Surrogate-model predictions

ML-DFT-HSE06 gives P on Se's site next to Si on W's site in 2H-WSe2 (P63/mmc) (remark: shallow levels aren't counted) an ε(2−/3−) − E$_v$ of 1.37 eV.

ML-estimated DFT-HSE06 predicts that K$_\text{i}$ migration in diamond-cubic Ge (singly positive) has a migration barrier of 1.33 eV.

ML-DFT-HSE06 gives Co on Si's site next to interstitial O in diamond cubic Si (Fd-3m) a binding energy of the complex for (Co$_\text{Si}$-O$_\text{i}$)$^{0}$ formed from Co$_\text{Si}^{0}$ + O$_\text{i}^{0}$ (isolated defects minus complex) of 0.36 eV.

ML-DFT-HSE06 gives the C$_\text{O}$-Cu$_\text{i}$ complex in monoclinic ZrO$_2$ (P2$_1$/c) a binding energy of the complex for (C$_\text{O}$-Cu$_\text{i}$)$^{5+}$ formed from C$_\text{O}^{4+}$ + Cu$_\text{i}^{1+}$ (isolated defects minus complex) of 0.18 eV.